Estimates for ideal, clean interfaces

* Cmc21 Ge2ON2(110) on Cm ScAl3N4(010) [wurtzite (11-20)]: ML-predicted r2SCAN+rVV10 ideal work of separation (W_sep) 3.3 J m-2
* R-3m Th3N4(01-15) on P42/mnm CoF2(100): ML-predicted r2SCAN+rVV10 ideal work of separation (W_sep) 1.9 J m-2